{"formula": "InGa3Te5", "sg": "Pnc2", "xc": "ML-DFT (r2SCAN)", "magnetic moment per atom [μ_B/atom]": 0.000}
{"formula": "Li2ScNpTe4", "sg": "P2/m", "xc": "ML-r2SCAN+rVV10", "magnetic moment per atom [μ_B/atom]": 0.000}